Surrogate-model predictions

Calculations on Ca(001) on zircon-structured ZrSiO4(100) with estimated r2SCAN+rVV10 (remark: this method failed a lab check: a work of adhesion's change between two substrates) yield a work of separation W_sep of 1.4 J m-2. With estimated r2SCAN+rVV10, we obtain for Nb(110) on CrB-structured NbB(010) (remark: this method has passed no lab check, and failed one on pairs that react) a work of separation W_sep of 4.4 J m-2. Calculations on P63/mmc Ti2AlN(10-10) on P63/mcm Ti5Si3(10-11) with estimated r2SCAN+rVV10 yield a work of separation W_sep of 2.5 J m-2. Calculations on the NiB(010)/SnSb2Te4(0001) interface with estimated r2SCAN+rVV10 (remark: this method failed a lab check: work of separation) yield a work of separation W_sep of 0.9 J m-2. Calculations on the Sn(100)/ScAl3(111) interface with estimated r2SCAN+rVV10 yield a work of separation W_sep of 1.6 J m-2. Calculations on the Al(111)/CaAg(111) interface with estimated r2SCAN+rVV10 yield a work of separation W_sep of 1.6 J m-2. With estimated r2SCAN+rVV10, we obtain for the Ir3Si(001)/Si(100) interface (remark: this method failed a lab check: work of separation) a work of separation W_sep of 5 J m-2. With estimated r2SCAN+rVV10, we obtain for the TaSb2(001)/Pb(111) interface a work of separation W_sep of 1.7 J m-2. With estimated r2SCAN+rVV10, we obtain for the Li3Sb(110)/ilmenite-type CaSnO3(10-14) interface a work of separation W_sep of 1.3 J m-2. With estimated r2SCAN+rVV10, we obtain for the Pt3Si(110)/LuNbO4(110) interface (remark: this method failed a lab check: work of separation) a work of separation W_sep of 1.4 J m-2. With estimated r2SCAN+rVV10, we obtain for the BaTe3(100)/RbHoO2(10-14) interface a work of separation W_sep of 0.4 J m-2. Calculations on the ZrTe(10-10)/Ni(100) interface with estimated r2SCAN+rVV10 yield a work of separation W_sep of 2 J m-2. With estimated r2SCAN+rVV10, we obtain for the CuAl(001)/LaScO3(001) interface (remark: this method failed a lab check: work of separation) a work of separation W_sep of 1.6 J m-2. With estimated r2SCAN+rVV10, we obtain for the Ca(100)/Ni3Sn4(100) interface a work of separation W_sep of 2.3 J m-2. With estimated r2SCAN+rVV10, we obtain for Ru(0001) on rock salt-structured NaF(001) (remark: this method failed a lab check: a work of adhesion's change between two substrates) a work of separation W_sep of 0.5 J m-2. Calculations on the ZrTe3(001)/AuI(001) interface with estimated r2SCAN+rVV10 (remark: this method failed a lab check: work of separation) yield a work of separation W_sep of 0.2 J m-2. Calculations on the Pt2Si(100)/BaSnF6(01-12) interface with estimated r2SCAN+rVV10 (remark: this method failed a lab check: work of separation) yield a work of separation W_sep of 0.5 J m-2. Calculations on P-6m2 ZrTe(10-10) on F-43m TiPtSn(100) with estimated r2SCAN+rVV10 (remark: this method failed a lab check: work of separation) yield a work of separation W_sep of 1.2 J m-2. Calculations on the CdSnP2(110)/ZnSe(110) interface with estimated r2SCAN+rVV10 yield a work of separation W_sep of 1.3 J m-2. Calculations on CuPd(110) on rhenium diboride-structured ReB2(11−20) with estimated r2SCAN+rVV10 (remark: this method has passed no lab check, and failed one on pairs that react) yield a work of separation W_sep of 4.3 J m-2. With estimated r2SCAN+rVV10, we obtain for the HfB2(10-11)/cubic CdSe(110) interface (remark: this method failed a lab check: work of separation) a work of separation W_sep of 1.4 J m-2. Calculations on Pmmn Cu3Al(100) on P-62m TaN(10-10) with estimated r2SCAN+rVV10 yield a work of separation W_sep of 3.3 J m-2. Calculations on the CuS(0001)/MgMoN2(0001) interface with estimated r2SCAN+rVV10 (remark: this method failed a lab check: work of separation) yield a work of separation W_sep of 2.2 J m-2. Calculations on P21/c MoO2(100) on P21/c LaTaO4(001) with estimated r2SCAN+rVV10 (remark: this method failed a lab check: work of separation) yield a work of separation W_sep of 1.1 J m-2.